Rough figures, taken from calculations and perturbed at random

approximate r2SCAN predicts that As migration by the interstitial mechanism in LiTaO3 in R3c (rhombohedral, charge +5) (remark: The lowest form's or the saddle's largest moves, in the smaller cell and then in HSE06, add up to over 0.8 Å, so HSE06's value is less sure) has a migration barrier (in all three dimensions) of 3.25 eV.
approximate HSE06 gives the Al_Zn-V_Zn pair [-1] in ZnS (zinc-blende) a hopping barrier for long-range diffusion (in all three dimensions) of 1.72 eV.